Output of a DFT surrogate for known or invented materials

- MnPtAl in #63, (111) surface: ML-DFT-r2SCAN surface energy per unit area 1.64 J/m²